Zn6Si3SeS12 (space group Pm), at 300 K by ML-DFT-r2SCAN → CV/V 1.69 MJ/(m³ K)
Cs3K2Co5F20 (space group Pbcm) by ML-r²SCAN+U → largest sphere-integrated spin magnetisation 3.20 Bohr magnetons
C4H14MnSr8La6 (space group P-1) by ML-r²SCAN+rVV10 → ZPE 81 meV/atom
SrCaSe2 (space group P4/mmm), at 300 K by ML-r²SCAN+rVV10 → percentage of lattice thermal conductivity from wave-like tunnelling 1.2
Mn4AlNi16Pt3 (space group Pmmm) by ML-DFT-r2SCAN → lightness (L*) 82.4
CdBi4Se5S2 (space group C2/m) by ML-DFT-r2SCAN → non-SOC r2SCAN band gap 0.88 eV
ScAl2 (space group P4_2/n) by ML-DFT-r2SCAN → D_calc 3.01 g/cm^3
RaSrIn4S8 (space group Cccm) by ML-DFT-r2SCAN → elastic tensor component C66 19.2 GPa
Ca3Mn4O7 (space group Immm) by ML-DFT-r2SCAN → magnon energy bandwidth 30 meV
Yb21Zn9Pd8Pt (space group P-3c1) by ML-DFT-r2SCAN → cohesive energy with SOC 3.07 eV atom⁻¹
KVSe3 (space group Aem2) by ML-r²SCAN+rVV10 → spin-orbit-corrected formation energy per atom -0.97 eV atom⁻¹
ScSi3 (space group I4/mmm) by ML-DFT-r2SCAN → imaginary part of the dielectric constant due to interband transitions at 2 eV 33.6
TiSe (space group C2) by ML-r²SCAN+rVV10 → elastic tensor component C12 58 GPa
Sr2MnRh4As3 (space group P-4m2) by ML-DFT-r2SCAN → electronic DOS at the Fermi energy 0.460 per eV per atom
BaSrLaWO6 (space group P-1) by ML-r²SCAN+U shifted to the HSE06 gap → α_direct at λ = 589 nm 1.5 per μm
Tl3Sn6H5Cl10 (space group P21/c) by ML-r²SCAN shifted to the HSE06 gap + SOC → refractive index at a wavelength of 589 nm 2.53
NiCuSn4 (space group P3m1) by ML-DFT-r2SCAN → unscreened Drude plasma energy 6.29 eV
BaTa2Ir2 (space group P4/mbm) by ML-DFT-r2SCAN → R(650 nm) 48.3 %
Li7Pt2Bi3 (space group P-3m1) by ML-DFT-r2SCAN → Young's modulus E 53 GPa
ScErSe3 (space group Pnma), at T = 300 K by ML-r²SCAN+rVV10 → lattice heat diffusivity 0.88 mm²/s
Sr3AmRhO6 (space group R-3c) by ML-DFT-r2SCAN → maximum ωLO(Γ) 570 cm-1
Be6Se5O (space group P3_121) by ML-DFT-r2SCAN → Young's modulus E 145 GPa
Sr2PbGa2 (space group Cmmm) by ML-DFT-r2SCAN → imaginary part of the dielectric constant due to interband transitions at 0.5 eV 24.1
NbPd6In (space group P4/mmm) by ML-DFT-r2SCAN → rms electron group velocity at EF 4.68 ×10⁵ m/s
MgCd3S4 (space group P-43m) by ML-r²SCAN+rVV10 and r²SCAN → highest piezoelectric d constant for shear deformation 12.0 pC/N
CaTiGe2O6 (space group P21/c) by ML-DD-r²SCANH → Eg^dir − Eg (DD-r2SCANH) 0.028 eV
Mg2MnO3 (space group Cmc21) by ML-DFT-HSE06 → magnetic energy difference ΔE = E_other − EFM (lowest-energy other order) -53 meV per magnetic atom
Sr3Ca3Al2P6 (space group P213), at 300 K by ML-DFT-r2SCAN → heat-capacity-weighted anharmonic linewidth-to-frequency ratio in percent 2.06
Ca2W3Fe (space group R-3m) by ML-DFT-r2SCAN → solar absorptance at zero transmittance 39.9 %
Pa2Sn4O9 (space group P1) by ML-PBEsol+U → maximum e31,f 1.05 C m⁻²
Ca2TiSiN4 (space group Pmn2_1) by ML-DFT-r2SCAN → average acoustic velocity 4.20 km/s
SrTlAl (space group Imma) by ML-DFT-r2SCAN → ρλ 20.5 ×10⁻¹⁶ Ω m²